Estimates for ideal, clean interfaces

Within surrogate r2SCAN+rVV10, P63/mmc Ti3AlC2(0001) on Fm-3m ScSb(100) is found to have an interface separation energy of 2.73 J/m².
Within surrogate r2SCAN+rVV10, TiSi2 (010) [Cmcm] grown on YPo (100) is found to have an interface separation energy of 1.91 J/m².
P42/mcm AgTaF6(001) on Pmc21 AlGaN2(010) [wurtzite (10-10)] was studied in surrogate r2SCAN+rVV10, where its interface separation energy equals 1.06 J/m².
Within surrogate r2SCAN+rVV10, Al (111)/baryte-type BaSO4 (100) (remark: this method failed a lab check: a work of adhesion's change between two substrates) is found to have a work of interfacial separation per unit area of 0.62 J/m².
Fm-3m CoSi2(110) on I4/mmm In(001) was studied in surrogate r2SCAN+rVV10, where its interface separation energy equals 1.8 J/m².
Pm-3m ScAl3(110) on P-4m2 InGaAs2(001) [zincblende (100)] was studied in surrogate r2SCAN+rVV10 (remark: this method failed a lab check: work of separation), where its interface separation energy equals 1.72 J/m².
Within surrogate r2SCAN+rVV10, CaTi2O4 (010) grown on TbVO4 (110) (remark: this method failed a lab check: work of separation) is found to have an interface separation energy of 1.8 J/m².
Within surrogate r2SCAN+rVV10, NbAs (001) grown on Ta2Ni (110) is found to have an interface separation energy of 5.01 J/m².
Within surrogate r2SCAN+rVV10, NbC (100) grown on Ca2ZnN2 (001) (remark: this method failed a lab check: work of separation) is found to have an interface separation energy of 1.02 J/m².
Co(0001) on SnO(001) (litharge structure) was studied in surrogate r2SCAN+rVV10 (remark: this method failed a lab check: a work of adhesion's change between two substrates), where its work of interfacial separation per unit area equals 1.81 J/m².
LaBi (100) grown on InGaP2 (112) [zincblende (110)] was studied in surrogate r2SCAN+rVV10 (remark: this method failed a lab check: work of separation), where its interface separation energy equals 0.81 J/m².
Within surrogate r2SCAN+rVV10, CoSi (100) grown on ThP (100) is found to have an interface separation energy of 2.1 J/m².
CuAl (11-2) grown on ErSb (100) was studied in surrogate r2SCAN+rVV10, where its interface separation energy equals 1.49 J/m².
Within surrogate r2SCAN+rVV10, CoGa (110) grown on Na2HgO2 (110) (remark: this method failed a lab check: work of separation) is found to have an interface separation energy of 0.93 J/m².
W (110)/CuAl2-type Mo2B (101) was studied in surrogate r2SCAN+rVV10 (remark: this method has passed no lab check, and failed one on pairs that react), where its work of interfacial separation per unit area equals 5.31 J/m².
Ti2InN (0001) grown on Cs2ZrCl6 (111) was studied in surrogate r2SCAN+rVV10 (remark: this method failed a lab check: work of separation), where its interface separation energy equals 0.53 J/m².
Within surrogate r2SCAN+rVV10, Sc2C (10-10) grown on rhombohedral MoS2 (0001) (remark: this method failed a lab check: work of separation) is found to have an interface separation energy of 1.74 J/m².
Within surrogate r2SCAN+rVV10, Nb3Si (110) grown on trigonal SiO2 (10-10) (remark: this method failed a lab check: work of separation) is found to have an interface separation energy of 3.6 J/m².
Within surrogate r2SCAN+rVV10, Sb (0001) grown on MoB2 (01-12) is found to have an interface separation energy of 1.41 J/m².
MnPd (110) grown on Re (0001) was studied in surrogate r2SCAN+rVV10, where its interface separation energy equals 3.93 J/m².
Dy2O2Te (101) grown on NiCl2 (0001) was studied in surrogate r2SCAN+rVV10, where its interface separation energy equals 0.44 J/m².
RbCaF3 (110) grown on CaZrO3 (100) was studied in surrogate r2SCAN+rVV10, where its interface separation energy equals 1.18 J/m².
Within surrogate r2SCAN+rVV10, Pd (110) grown on RbSmO2 (10-14) (remark: this method failed a lab check: work of separation) is found to have an interface separation energy of 1.47 J/m².
Within surrogate r2SCAN+rVV10, fcc Co (110) grown on RbH (100) (remark: this method failed a lab check: work of separation) is found to have an interface separation energy of 0.96 J/m².